{"compound": "Zr4Ag3In", "space_group": "P4/mmm", "method": "ML-r²SCAN", "absorption of a small sphere in water (400 to 700 nm) [μm²/μm³]": 19.5}